Estimated by a model fitted to DFT

{"compound": "orthorhombic LaAsTe(001)/hexagonal tungsten diselenide (0001) stack", "method": "surrogate r2SCAN+rVV10", "work of separation [J/m²]": 0.4}
{"compound": "cubic silver(111)/cubic FeNi3(100) stack", "method": "surrogate r2SCAN+rVV10", "work of separation [J/m²]": 3.1}
{"compound": "cubic calcium telluride (100)/orthorhombic SrCaSn(100) stack", "method": "surrogate r2SCAN+rVV10", "work of separation [J/m²]": 0.5}
{"compound": "Pm-3m Ca3SnO(100) on P42/ncm AuI(001)", "method": "surrogate r2SCAN+rVV10", "work of separation [J/m²]": 1}
{"compound": "cubic lead(100)/cubic TbZn(110) stack", "method": "surrogate r2SCAN+rVV10", "work of separation [J/m²]": 1.6}
{"compound": "cubic CuAu3(100)/cubic thorium(100) stack", "method": "surrogate r2SCAN+rVV10", "work of separation [J/m²]": 3.3}
{"compound": "cubic TmIn3(110)/cubic ZrRh3(110) stack", "method": "surrogate r2SCAN+rVV10", "work of separation [J/m²]": 3.6}
{"compound": "P6/mmm AlB2(10-11) on F-43m GaSb(100)", "method": "surrogate r2SCAN+rVV10", "remark": "this method failed a lab check: work of separation", "work of separation [J/m²]": 1.2}
{"compound": "orthorhombic ZrPtGe(001)/cubic TmIn3(100) stack", "method": "surrogate r2SCAN+rVV10", "work of separation [J/m²]": 2.8}
{"compound": "P63/mmc V2AlC(0001) on R-3c CaCO3(10-11)", "method": "surrogate r2SCAN+rVV10", "remark": "this method failed a lab check: work of separation", "work of separation [J/m²]": 0.9}
{"compound": "rhombohedral lithium cobalt oxide (10-14)/tetragonal tin dioxide (101) stack", "method": "surrogate r2SCAN+rVV10", "work of separation [J/m²]": 1.5}
{"compound": "tetragonal titanium trialuminide (101)/tetragonal titanium aluminide (101) stack", "method": "surrogate r2SCAN+rVV10", "work of separation [J/m²]": 3.2}
{"compound": "monoclinic Ta2Se3(10-1)/tetragonal niobium tetratelluride (100) stack", "method": "surrogate r2SCAN+rVV10", "work of separation [J/m²]": 0.4}
{"compound": "cubic argon(110)/cubic boron phosphide (110) stack", "method": "surrogate r2SCAN+rVV10", "work of separation [J/m²]": 0.1}
{"compound": "Fd-3m TiW(100) [bcc (100)] on F-43m HfPdSn(100)", "method": "surrogate r2SCAN+rVV10", "remark": "this method failed a lab check: work of separation", "work of separation [J/m²]": 3.1}
{"compound": "Im-3m Li(100) on P63/mmc Sr(10-10)", "method": "surrogate r2SCAN+rVV10", "work of separation [J/m²]": 0.8}
{"compound": "iridium(111) deposited on titanium disilicide (010) (C49 type)", "method": "surrogate r2SCAN+rVV10", "remark": "this method has passed no lab check, and failed one on pairs that react", "work of separation [J/m²]": 4.6}
{"compound": "AgMg(110) on TiAl-ended Ti3AlC(001) (antiperovskite structure)", "method": "surrogate r2SCAN+rVV10", "remark": "this method has passed no lab check, and failed one on pairs that react", "work of separation [J/m²]": 2.1}
{"compound": "tetragonal molybdenum disilicide (001)/tetragonal lead tetrafluoride (001) stack", "method": "surrogate r2SCAN+rVV10", "remark": "this method failed a lab check: work of separation", "work of separation [J/m²]": 3.4}
{"compound": "cubic yttrium antimonide (100)/tetragonal manganese(II) fluoride (110) stack", "method": "surrogate r2SCAN+rVV10", "remark": "this method failed a lab check: work of separation", "work of separation [J/m²]": 1}
{"compound": "trigonal gallium phosphate (10-12)/orthorhombic iron diphosphide (010) stack", "method": "surrogate r2SCAN+rVV10", "work of separation [J/m²]": 1.3}
{"compound": "P-31m Ta2N(0001) on Pm-3m NdHg(111)", "method": "surrogate r2SCAN+rVV10", "work of separation [J/m²]": 3.3}
{"compound": "niobium(110) deposited on Nb-ended 211 MAX-structured Nb2AlC(0001)", "method": "surrogate r2SCAN+rVV10", "remark": "this method has passed no lab check, and failed one on pairs that react", "work of separation [J/m²]": 5.1}
{"compound": "Pm-3m NdCd(111) on P4mm BaTiO3(100)", "method": "surrogate r2SCAN+rVV10", "remark": "this method failed a lab check: work of separation", "work of separation [J/m²]": 2.5}
{"compound": "orthorhombic Nb2B3(010)/cubic TmIn3(100) stack", "method": "surrogate r2SCAN+rVV10", "work of separation [J/m²]": 3.6}
{"compound": "cubic Ni3Ge(111)/orthorhombic Cu2SnTe3(010) stack", "method": "surrogate r2SCAN+rVV10", "work of separation [J/m²]": 1.6}
{"compound": "cubic NdCd(100)/orthorhombic barium metaniobate (021) stack", "method": "surrogate r2SCAN+rVV10", "remark": "this method failed a lab check: work of separation", "work of separation [J/m²]": 1.8}
{"compound": "R-3m BaTiF6(10-10) on Fm-3m LuN(100)", "method": "surrogate r2SCAN+rVV10", "work of separation [J/m²]": 0.8}
{"compound": "P63/mmc Er(0001) on P63/mmc Be(10-10)", "method": "surrogate r2SCAN+rVV10", "work of separation [J/m²]": 3.2}
{"compound": "orthorhombic RbO(011)/cubic ceria(111) stack", "method": "surrogate r2SCAN+rVV10", "work of separation [J/m²]": 0.4}
{"compound": "iron(110) deposited on antifluorite-structured lithium oxide (111)", "method": "surrogate r2SCAN+rVV10", "remark": "this method failed a lab check: a work of adhesion's change between two substrates", "work of separation [J/m²]": 0.8}
{"compound": "orthorhombic yttrium orthoaluminate (001)/cubic uranium trioxide (110) stack", "method": "surrogate r2SCAN+rVV10", "work of separation [J/m²]": 1.4}